ML estimates for known or invented materials.

compound; symmetry; functional; remark; result
amorphous Al58Ta31Si11 oxide; -; an ML model of a learned potential; -; mass density (ρ) 4.57 g/cm^3
ordered K0.875Rb0.125O; Imm2, #44; ML-DFT-r2SCAN; -; effective mass of holes 8.7 mₑ
La(111) on Nb-ended NbB2(0001) (aluminium diboride structure); -; ML-r2SCAN+rVV10; this method failed a lab check; interface separation energy 3.10 J m⁻²
V3Nb4W; P4/mmm, #123; ML-DFT-r2SCAN; -; ω_p 5.50 eV